Task: estimate the ML-r2SCAN with HSE06 band edges result for N_O in K2Zn(H2P2O7)2·2H2O [P-1] (at the defect's most favorable μ limit) (remark: further charges may be stable).
Answer: formation energy with Fermi level in mid gap 2.8 eV

Q: What does ML-r2SCAN+rVV10 with HSE06 band edges give for Mn_W in tungsten sulfide selenide [P-6m2] (at the defect's most favorable μ limit) (remark: further charges may be stable)?
A: The formation energy with Fermi level in mid gap is 1.5 eV.

Q: What does ML-r2SCAN with HSE06 band edges give for O vacancy in BiSc(AlO3)2 [R-3] (in the growth that favours it most) (remark: further charges may be stable)?
A: The formation energy with Fermi level in mid gap is 3.1 eV.

Q: What does ML-r2SCAN+rVV10 with HSE06 band edges give for P_Ga in chalcopyrite Ga0.5Al0.5P (at the defect's most favorable μ limit) (remark: further charges may be stable)?
A: The formation energy with Fermi level in mid gap is 1.8 eV.

Q: What does an ML model of the study of a defect (r2SCAN, against HSE06's band edges) give for Na_i in SmInO3 [Pnma] (remark: further charges may be stable)?
A: The defect's formation energy in mid-gap, under the growth that favours it is 2.6 eV.

Q: What does an ML model of the study of a defect (r2SCAN, against HSE06's band edges) give for Zn on Sn's site in Sn2MgO5 [Pbca] (remark: further charges may be stable)?
A: The defect's formation energy in mid-gap, under the growth that favours it is 2.9 eV.

Task: estimate the ML model of the study of a defect (r2SCAN, against HSE06's band edges) result for interstitial H in BeZnSi2P4 [I-4] (remark: further charges may be stable).
Answer: defect's formation energy in mid-gap, under the growth that favours it 1.7 eV

Task: estimate the ML-r2SCAN+rVV10 with HSE06 band edges result for O on As's site in BaGe2As2 [P42mc] (in the growth that favours it most) (remark: further charges may be stable).
Answer: formation energy with Fermi level in mid gap 1.9 eV

Q: What does ML-r2SCAN+rVV10 with HSE06 band edges give for P_In in ordered KIn0.75Al0.25P [Pm] (at the defect's most favorable μ limit) (remark: further charges may be stable)?
A: The formation energy with Fermi level in mid gap is 1.5 eV.

Task: estimate the ML model of the study of a defect (r2SCAN+rVV10, against HSE06's band edges) result for F_S in Rb3CePu2S6 [C2/m] (remark: further charges may be stable).
Answer: defect's formation energy in mid-gap, under the growth that favours it 0.7 eV

Q: What does ML-r2SCAN+rVV10 with HSE06 band edges give for Ba_Sc in BaAgScTe3 [P21/m] (at the defect's most favorable μ limit) (remark: further charges may be stable)?
A: The formation energy with Fermi level in mid gap is 1.3 eV.

Task: estimate the ML-r2SCAN with HSE06 band edges result for C_O in SrRuO4 [I41/a] (at the defect's most favorable μ limit) (remark: further charges may be stable).
Answer: formation energy with Fermi level in mid gap 5.2 eV